Surrogate-model predictions

With ML-predicted HSE06, we obtain for Al on Si's site next to Pd on C's site in 4H-SiC (space group P63mc) (remark: shallow levels aren't counted) a (1+/0) defect level below the bottom of the conduction band of 2.12 eV.
Calculations on a zirconium substitutional on aluminum complexed with a potassium interstitial defect in sapphire (aluminium oxide) with ML-predicted HSE06 (remark: shallow levels aren't counted) yield a (1+/0) defect level below the bottom of the conduction band of 1.64 eV.
Calculations on Cl on N's site next to interstitial Cu in h-BN (space group P63/mmc) with estimated HSE06 (remark: shallow levels aren't counted) yield a (3+/1+) defect level below the bottom of the conduction band of 3.91 eV.
Calculations on a selenium substitutional on oxygen complexed with the tin vacancy in rutile stannic oxide with ML-estimated HSE06 (remark: shallow levels aren't counted) yield a (2+/1+) defect level below the bottom of the conduction band of 1.16 eV.
With surrogate HSE06, we obtain for As on Al's site next to Ca on Al's site in wurtzite AlN (space group P63mc) (remark: shallow levels aren't counted) a (1-/3-) defect level below the bottom of the conduction band of 0.19 eV.
Calculations on Sc on Ga's site next to a vacancy of Ga in β-Ga2O3 (space group C2/m) with ML-predicted HSE06 (remark: shallow levels aren't counted) yield a (1+/0) defect level below the bottom of the conduction band of 2.98 eV.
With estimated HSE06, we obtain for Mg on Zr's site next to N on O's site in HfZrO4 (space group Pc) (an ordered alloy) (remark: shallow levels aren't counted) a (1-/3-) defect level below the bottom of the conduction band of 3.05 eV.
Calculations on a barium substitutional on indium complexed with a nitrogen interstitial defect in bixbyite indium sesquioxide (space group Ia-3) with ML-estimated HSE06 (remark: shallow levels aren't counted) yield a (2+/1+) defect level below the bottom of the conduction band of 1.7 eV.
With ML-predicted HSE06, we obtain for bismuth at a substitutional site complexed with vanadium at a substitutional site in elemental silicon (remark: shallow levels aren't counted) a (1+/0) defect level below the bottom of the conduction band of 0.73 eV.
Calculations on a magnesium substitutional on lanthanum complexed with a nickel interstitial defect in hexagonal lanthanum(III) oxide with ML-predicted HSE06 (remark: shallow levels aren't counted) yield a (1+/0) defect level below the bottom of the conduction band of 2.84 eV.
Calculations on a niobium substitutional on hafnium complexed with a selenium substitutional on oxygen in monoclinic hafnium dioxide (space group P21/c) with ML-HSE06 (remark: shallow levels aren't counted) yield a (0/1-) defect level below the bottom of the conduction band of 1.39 eV.
With ML-predicted HSE06, we obtain for a nitrogen substitutional on oxygen complexed with a nitrogen interstitial defect in monoclinic zirconium oxide (remark: shallow levels aren't counted) a (7+/6+) defect level below the bottom of the conduction band of 4.78 eV.
Calculations on N on F's site next to Ta on Ca's site in CaF2 (space group Fm-3m) with ML-predicted HSE06 (remark: shallow levels aren't counted) yield a (2-/3-) defect level below the bottom of the conduction band of 0.1 eV.
With ML-predicted HSE06, we obtain for a copper substitutional on gallium complexed with an iron substitutional on gallium in gallium(III) arsenide (remark: shallow levels aren't counted) a (1-/2-) defect level below the bottom of the conduction band of 0.69 eV.
With estimated HSE06, we obtain for an iron interstitial defect complexed with a potassium interstitial defect in magnesia (remark: shallow levels aren't counted) a (4+/3+) defect level below the bottom of the conduction band of 5.56 eV.